Wherever a method is named below, the value is a machine-learned estimate of what it would give, not a calculation or measurement. Some random noise has been added.

The table lists the ML-DFT (r2SCAN) minimum segregation energy (interface minus semiconductor interior, at the most favourable site) for amorphous HfO₂ on Si(001) with Mg at a site normally held by Si at the interface (remark: an idealized interface; a learned potential made the glass) as -1.6 eV.
According to ML-DFT (r2SCAN), the relaxed separation energy per unit area for the interface between Co(0001) and monoclinic tungsten trioxide-structured WO₃(001) containing C at a dose of 1.0e15 cm^-2 (remark: not checked against measurements) equals 0.20 J/m2.
For the relaxed work of adhesion of a film of Au(111) on rock salt-structured TiN(001) with H at an areal density of 3.4 nm^-2 at the interface (remark: this method has passed no lab check, and failed one on pairs that react), ML-r²SCAN+rVV10 yields 1.56 J/m2.
Method: ML-DFT (r2SCAN); property: interfacial segregation energy (energy at the preferred interface site, taking the semiconductor interior as zero); structure: interstitial Ni at the interface that Si(111) forms with Pd₂Ge (remark: an idealized interface); value: -1.0 eV.
In the ML-DFT (r2SCAN) description of As on the Si sublattice where Hf₃Si₂ meets Si(001) (remark: an idealized interface), the best-site segregation energy is -0.88 eV.
For the relaxed work of separation (impurity left on the energetically preferred surface) of an overlayer of CuAu(101) on lithiophosphate-structured Li₃PO₄(110) with Cl at 0.58 monolayer coverage at the buried interface (remark: this method failed a lab check: a work of adhesion's change between two substrates), ML-r²SCAN+rVV10 yields 0.3 J/m2.
Q: What is the ML-DFT (r2SCAN) energy of segregation (dopant at the optimal interface site minus dopant in the semiconductor) for a single Ni interstitial at an interface site in the NiSb/Si(001) stack (remark: an idealized interface)? A: -1.5 eV.
With exchange and correlation described by ML-DFT (r2SCAN), the relaxed separation work for a film of Pt(111) on andalusite-structured Al₂SiO₅(001) with S at 4.9 atoms per nm² at the interface (remark: not checked against measurements) is 0.19 J/m2.
For a pair made of a substitutional Ga atom and a substitutional B atom in diamond cubic silicon (Fd3̄m, no. 227), we find the ML-hybrid DFT (HSE06) binding energy (positive if they attract) (between neutral defects) to be 0.0 eV.
Our ML-DFT (r2SCAN) estimate of the energy of segregation (dopant at the optimal interface site minus dopant in the semiconductor) for the Sn-on-Ge substitution at the buried interface of Hf₅Si₃ (Mn5Si3 type)-covered Ge(001) (remark: an idealized interface) is -0.07 eV.
For a Mo interstitial next to a F interstitial in zircon (ZrSiO4), the ML-hybrid DFT (HSE06) binding energy E_b (positive = bound) for neutral defects is 5.4 eV.
The ML-hybrid DFT (HSE06) pair binding energy (energy of the isolated neutral defects minus that of the neutral pair) for 1L-MoSe₂ with Pt at a site normally held by Mo sitting right next to an added Ag atom on top of the layer is about 1.6 eV.
As for the Er/Si(111) heterointerface hosting Ga occupying one Si site (remark: an idealized interface), the interface segregation energy (referenced to the dopant inside the semiconductor, negative if the best interface site attracts it) with ML-DFT (r2SCAN) comes out at -1.0 eV.
ML-hybrid DFT (HSE06) | a pair of adjacent defects in 1L-MoS₂ comprising a single Sb atom replacing Mo and a single Mo vacancy | pair binding strength (energy by which the neutral pair lies below its separate neutral constituents) | about 1.31 eV
If ML-DFT (r2SCAN) is used for the CuPd(110)-on-Hf-terminated orthorhombic perovskite-structured SrHfO₃(101) interface carrying 10.5 atoms of C per square nanometre (remark: not checked against measurements), the resulting work of separation (relaxed separated slabs minus the joined interface, per unit area, with the impurity on its preferred side) is 0.5 J/m2.
If you need the segregation energy (negative when the best interface site is more stable than a site inside the semiconductor) for an interface between NbCr₂ and Si(111) containing a substitutional Te atom (remark: an idealized interface), ML-DFT (r2SCAN) gives -2.3 eV.
